Neural-network predictions for possibly hypothetical materials (not simulated directly):

Calculations on Zr4Ga5Al (P4/m) with ML-DFT-r2SCAN yield a free-carrier plasma frequency of 3.67 eV.
Calculations on amorphous P64Ta30H6 at 2.849 g/cm³ with ML-r2SCAN+rVV10 (remark: a learned potential made the glass) yield an E-modulus of 168 GPa.
Calculations on MgCN2(01-12) [R-3m]/Ge(100) [Fd-3m], lattice match 3 with ML-r2SCAN+rVV10 with HSE06 band edges yield a band offset VBM(film) − VBM(substrate) of -2.77 eV.
With ML-DFT-r2SCAN, we obtain for the (10-11) surface of K3Te8Hg (P3m1) a surface energy γ of 0.17 J/m2.
With ML-r2SCAN+rVV10, we obtain for RaMgSn2Se4 (R-3m, No. 166) an ε(0) of 71.
Calculations on the TmAg2Si2 (101) surface (I4/mmm, No. 139) with ML-DFT-r2SCAN yield a vacuum work function of 3.17 eV.
Calculations on S49As33Ga11Sb7 glass with ML-r2SCAN+D3 (remark: a learned potential made the glass) yield an estimated gap without tail states of 1.68 eV.
Calculations on Dy7C2TeI12 (P-1, No. 2) with ML-r2SCAN+rVV10 yield an effective mass (holes) of 5.4 m_e.
Calculations on La2Zr2O7(110) [Fd-3m]/Si(100) [Fd-3m], lattice match 2 with ML-r2SCAN+rVV10 with HSE06 band edges yield a band offset VBM(film) − VBM(substrate) of -3.30 eV.
Calculations on the (110) surface of CaWOsZn (F-43m) with ML-DFT-r2SCAN yield a vacuum work function of 3.21 eV.
With ML-DFT-r2SCAN, we obtain for glassy Ni86B8Hf6 (remark: a learned potential made the glass) a mass density of 9.57 g/cc.
Calculations on SeAt (P-1, No. 2) with ML-r2SCAN+rVV10 yield an effective mass (holes) of 0.70 m_e.
Calculations on monolayer PbI2/Ta(111) with ML-r2SCAN+rVV10 yield an unrelaxed work of separation W_sep of 1.05 J/m2.
With ML-DFT-r2SCAN, we obtain for In4Si8PdRu3PtW3 (P2/m, No. 10) an estimated VBM–CBM gap of 0.00 eV.
With ML-DFT-r2SCAN, we obtain for the SrGeO2(OH)2 (331) surface (Fdd2, No. 43) a surface energy γ of 0.73 J/m2.
With ML-DFT-r2SCAN, we obtain for the AlAs(001)/Zr2Co interface an interfacial energy γ of -0.05 J/m2.
With ML-r2SCAN with HSE06's shift, we obtain for amorphous HfSrOxNy (Hf:Sr = 90:10, O:N = 67:33) (remark: a learned potential made the glass; this method failed a lab check) an estimated optical band gap (Tauc) of 3.58 eV.
With ML-r2SCAN+rVV10, we obtain for Gd2NbSe2I5Cl (P1) a formation enthalpy of -1.44 eV per atom.
With ML-r2SCAN+rVV10, we obtain for amorphous In79Sr21 oxide (remark: a learned potential made the glass) an E-modulus of 90 GPa.
Calculations on TiTaV4 (F-43m) with ML-DFT-r2SCAN yield a free-carrier plasma frequency of 3.30 eV.
Calculations on Ca(001) on WSi2(110) (molybdenum disilicide structure) with ML-r2SCAN+rVV10 (remark: this method failed a lab check) yield a work of separation W_sep of 2.01 J/m2.
Calculations on Li vacancy hopping in NaLiCdBr4 (Imma, No. 74) (ion charge: 1, path: the easiest) with ML-r2SCAN+rVV10 on a learned potential's paths yield an E_m of 0.24 eV.
Calculations on the Ca2RhSi3 (102) surface (Fmmm, No. 69) with ML-DFT-r2SCAN yield a vacuum work function of 3.73 eV.
With ML-r2SCAN+rVV10, we obtain for AlTi2Se4 (R32, No. 155) an estimated VBM–CBM gap of 0.00 eV.